Learned estimates of DFT results for materials that may not exist (not calculations):

We ran ML-r²SCAN on Co2P on β-Ga2O3(001) and found that its interfacial energy is 1.9 J/m².

When a RhBi2/β-Ga2O3 (010) Schottky junction is calculated with ML-r²SCAN, the interfacial energy is 1.6 J/m².

When a VH2/InP (110) Schottky junction is calculated with ML-r²SCAN, the interfacial energy is 1.1 J/m².

We ran ML-r²SCAN on Au on InP(110) and found that its interfacial energy is 0.5 J/m².

When an Au3Cu/CdSe (0001) Schottky junction is calculated with ML-r²SCAN, the interfacial energy is 0.6 J/m².

We ran ML-r²SCAN on a ZrSi/ZnSe (001) Schottky junction and found that its interfacial energy is 0.2 J/m².

When a NbC/AlN (0001) Schottky junction is calculated with ML-r²SCAN, the interfacial energy is 1.6 J/m².

We ran ML-r²SCAN on W5Si3 on BeTe(001) and found that its interfacial energy is 1.8 J/m².

When Y5Sn3 on GaN(000-1) is calculated with ML-r²SCAN, the interfacial energy is 0.6 J/m².

We ran ML-r²SCAN on a Ni3Sn4/AlGaN2 (000-1) Schottky junction and found that its interfacial energy is 2.0 J/m².

We ran ML-r²SCAN on Zr2Si on InP(001) and found that its interfacial energy is -0.2 J/m².

We ran ML-r²SCAN on a Ti2Cu3/GaP (110) Schottky junction and found that its interfacial energy is -0.4 J/m².